Approximate values from a learned model for known or invented materials

With ML-RPBE, we obtain for InNaSe2 (110) (I-42d, tetragonal) an adsorption energy of H by RPBE of 0.9 eV.
Calculations on amorphous Fe71Lu20Si9 oxynitride with 47% N with ML-r2SCAN meta-GGA (remark: a learned potential made the glass) yield a static dielectric constant of 17.
Calculations on Ga–Ge–S glass (28 at.% Ga, 23 at.% Ge and 49 at.% S) with an ML model of a learned potential yield a density of 3.6 g/cm³.
With ML-r2SCAN meta-GGA, we obtain for Li2RhF5 (Cmcm) a mean electron effective mass of 3 m_e.